Learned estimates of DFT results for possibly hypothetical materials

Crystal & Symmetry & Method & Remark & Result \\
\hline
Fr4Zn3F10 & P-1 & ML-r2SCAN+U & - & E_ZPE 34 meV atom⁻¹ \\
Tl₈SeSBr₄ & I4̄, no. 82 & ML-r2SCAN & - & energy of cohesion 2.7 eV/atom \\
a-La₀.₄₆Zr₀.₄₁Hf₀.₀₈Mg₀.₀₅O₁.₇₂ & - & ML-r2SCAN+rVV10 & a learned potential made the glass & average bond length 2.30 angstrom \\
CsNa₃K₁₂Si₄O₁₆ & P1̄, no. 2 & ML-HSE06 & - & sub-gap reflectivity R 0.049 \\
BaSr₂Al₃BiRh & R3̄m, no. 166 & ML-r2SCAN+rVV10 & - & elastic tensor component C13 21 GPa \\
Ba₆CaCuSn₈O₂₄ & Amm2, no. 38 & ML-PBEsol & - & D_calc 6.8 g/cm³ \\
BaAg₂O₆ & P3̄1m, no. 162 & ML-r2SCAN & - & predicted fundamental gap including spin–orbit effects 0.9 eV \\
ReAs₂WO₆ & P4̄n2, no. 118 & ML-r2SCAN & - & polaron binding energy E_p (holes) 140 meV \\